Surrogate-model predictions for materials that may not exist (not simulated directly):

Task: estimate the ML-r²SCAN+rVV10 result for BaMgGePbSe5 (space group Pnma, #62).
Answer: gap slope with pressure -40 meV/GPa

Task: estimate the ML-r²SCAN+U result for Ba3Fe(AlO3)3 (space group R-3, #148).
Answer: gap slope with pressure 5 meV/GPa

Q: What does ML-r²SCAN+U give for CaY9Nb3O7 (space group Cm, #8)?
A: The gap slope with pressure is -4 meV/GPa.

Task: estimate the ML-r²SCAN result for Al2BP3O12 (space group P63/m, #176).
Answer: gap slope with pressure 63 meV/GPa